Output of a DFT surrogate for known or invented materials:

With ML-r2SCAN+rVV10, we obtain for ZrCoSi (R32) an inverse volume compressibility of 167 GPa.
With ML-r2SCAN, we obtain for SrRhIrP2 (I-4m2) an inverse volume compressibility of 94 GPa.
With ML-r2SCAN, we obtain for Y2PdPb6 (Fm-3m) an inverse volume compressibility of 57 GPa.
Calculations on Y3Pd2Zn4 (C2/m) with ML-r2SCAN yield an inverse volume compressibility of 79 GPa.
Calculations on NdIrO3 (Pnma) with ML-r2SCAN+U yield an inverse volume compressibility of 204 GPa.
With ML-r2SCAN, we obtain for AgTcWO6 (C2/c) an inverse volume compressibility of 71 GPa.
Calculations on Y3Si4 (Immm) with ML-r2SCAN yield an inverse volume compressibility of 93 GPa.
Calculations on CdGa4P4Se (P222) with ML-r2SCAN+rVV10 yield an inverse volume compressibility of 76 GPa.
Calculations on Ba4Sn3VO12 (I4/mmm) with ML-r2SCAN+U yield an inverse volume compressibility of 160 GPa.
Calculations on ScHf4Zr3N8 (R-3m) with ML-r2SCAN yield an inverse volume compressibility of 265 GPa.
With ML-r2SCAN, we obtain for SrGa2O4 (strontium gallate) (Cccm) an inverse volume compressibility of 86 GPa.
With ML-r2SCAN, we obtain for Y3BiO6 (R-3) an inverse volume compressibility of 137 GPa.
Calculations on HUO2(BO3) (P2_1/c) with ML-r2SCAN yield an inverse volume compressibility of 56 GPa.
With ML-r2SCAN, we obtain for Ti6NaSb2 (P-62m) an inverse volume compressibility of 90 GPa.
Calculations on MnAsSc4 (C2/m) with ML-r2SCAN+rVV10 yield an inverse volume compressibility of 68 GPa.
With ML-r2SCAN, we obtain for Fe5Pd4 (I4/mmm) an inverse volume compressibility of 173 GPa.
Calculations on MgAl12Cu6Au4 (P3m1) with ML-r2SCAN yield an inverse volume compressibility of 113 GPa.
Calculations on BiCu2H8 (I422) with ML-r2SCAN yield an inverse volume compressibility of 38 GPa.
With ML-r2SCAN, we obtain for Pd5Au4V (I4/mmm) an inverse volume compressibility of 169 GPa.
Calculations on ScAsSe3 (Pnma) with ML-r2SCAN+rVV10 yield an inverse volume compressibility of 29 GPa.
With ML-r2SCAN, we obtain for B3Ru2Si4 (C2/m) an inverse volume compressibility of 218 GPa.
Calculations on Pb2Cu7(PO4)6 (P-1) with ML-r2SCAN yield an inverse volume compressibility of 86 GPa.
Calculations on AuPt2O4 (P2/m) with ML-r2SCAN yield an inverse volume compressibility of 157 GPa.
With ML-r2SCAN, we obtain for LaRhAl2 (Amm2) an inverse volume compressibility of 77 GPa.